Approximate values from a learned model (not first-principles results)

Task: estimate the ML-r2SCAN+rVV10 result for monolayer WSSe (Se side down) on Al(110).
Answer: unrelaxed work of separation 0.48 J/m²

Task: estimate the ML-r2SCAN with HSE06 band edges result for P vacancy in Be2SnZrP4 (space group I-4) (remark: further charges may be stable).
Answer: transition level above valence band (0/-1) 1.12 eV

Task: estimate the ML-r2SCAN meta-GGA result for Cu3ZnO4 (copper zinc oxide) (space group P42/mmc).
Answer: bulk modulus 149 GPa

Task: estimate the ML-r2SCAN+rVV10 result for FO2 (space group Pbca).
Answer: electron effective mass 4.6 m_e

Task: estimate the ML-r2SCAN on a learned potential's paths result for Au diffusion via vacancies in Mn-Ag-Au-Ga compound MnAgAuGa (space group P-4m2) (path: the easiest).
Answer: migration barrier 0.73 eV

Q: What does ML-HSE06 hybrid DFT give for Li3Ta3Tl2Te4S6 (space group P-43m)?
A: The electronic permittivity is 4.79.

Q: What does ML-r2SCAN meta-GGA give for AlGaSb2(110) covered by PtTe2?
A: The interface energy is 0.42 J/m².

Q: What does ML-r2SCAN meta-GGA give for an Au3V gate electrode on ZrO2, with 7 O/nm² at the interface (remark: a learned potential made the glass; this method failed a lab check)?
A: The effective work function is 5.31 eV.